Surrogate-model predictions

The nearest-neighbour configuration of an interstitial O atom and a single As atom replacing O in quartz (SiO2) (P3221) was studied in ML-estimated HSE06, where its pair binding energy for a Fermi level at mid-gap equals 3.85 eV.
The La_Zr-W_Zr pair in monoclinic ZrO2 was studied in ML-predicted HSE06, where its binding energy (positive if they attract) (between neutral defects) equals 3.19 eV.
Within ML-predicted HSE06, substitutional F on the O site directly beside C at an interstitial site in monoclinic HfO2 (P21/c) is found to have a binding energy with pair and constituents neutral of 2.47 eV.
The Li_i-N_i complex in germanium was studied in ML-HSE06, where its binding energy (positive if they attract) (between neutral defects) equals 1.25 eV.
A nearest-neighbor pair of substitutional Nb on the Ga sublattice and Cl substituting for N in wurtzite GaN (P63mc) was studied in ML-HSE06, where its binding energy with pair and constituents neutral equals 0.63 eV.
Within ML-predicted HSE06, In on Al's site next to Lu on Al's site in theta-Al2O3 (C2/m) is found to have a binding energy (positive if they attract) (Fermi level at the conduction band's bottom) of -0.01 eV.
Within ML-predicted HSE06, the B_Hf-Mg_Hf pair in Hf0.5Zr0.5O2 in hafnia's polar orthorhombic form, with Hf and Zr in alternate (001) planes is found to have a binding energy (positive if they attract) (B_Hf(-1) + Mg_Hf(-2) → B_Hf–Mg_Hf(-3)) of 0.08 eV.
Within estimated HSE06, P on B's site next to interstitial Ni in c-BN is found to have a binding energy (positive if they attract) (Fermi level at the valence band's top) of -2.66 eV.
Within ML-estimated HSE06, palladium replacing a carbon atom paired with a vacancy on the silicon site in 3C-SiC is found to have a reaction energy gain for Pd_C(0) + v_Si(0) → Pd_C–v_Si(0) of 5.29 eV.
An extra Mn atom between lattice sites with one Ge atom in place of a host Ga atom as its nearest neighbour in β-Ga2O3 was studied in ML-predicted HSE06, where its binding energy (positive if they attract) (Fermi level at the conduction band's bottom) equals 0 eV.
Within ML-estimated HSE06, a complex of an Al_Ga substitution and Mg substituting for Ga in zinc-blende GaSb is found to have a fixed-charge binding energy (q = -1) of -0.01 eV.
The first-neighbour pair formed by Ti substituting for Zn and the Co interstitial in wurtzite ZnO was studied in surrogate HSE06, where its binding energy (Fermi level at the valence band's top) equals -1.96 eV.